Values estimated by a neural network for real and hypothetical materials (not first-principles results).

ML-r²SCAN+U gives TaRuCrO₆ [Pc] a formation enthalpy of -2.30 eV per atom.

ML-r2SCAN gives Al₂₄Tb₅ [P4/mnc] (remark: 4f levels left out) an estimated band gap Eg of 0.00 eV.

ML-r²SCAN+U gives Fe₅NaO₈(10-12) surface [P-3c1] (from the bulk band edges) an E_vac − E_VBM of 6.02 eV.

ML-r²SCAN+rVV10 with HSE06 band edges gives a hexagonal La(0001) contact on cubic HgF₂(110) (remark: this method failed a lab check) an electron injection barrier of -0.25 eV.

ML-r2SCAN gives AgZrSc₂ [Imm2] an estimated band gap Eg of 0.00 eV.

ML-r2SCAN gives Zn₃BeCa₂P₄(100) surface [P2₁/m] an E_vac − E_VBM of 4.16 eV.

ML-r2SCAN predicts that InYBa₁₉Ge₃O₂₈ [P2₁/c] has an ε∞ of 3.73.

ML-r2SCAN gives a single C ↔ Cu site swap in Cu₂La₆C [P2] (charge: 0) a swap energy ΔE_swap for two nearby atoms of 1.19 eV.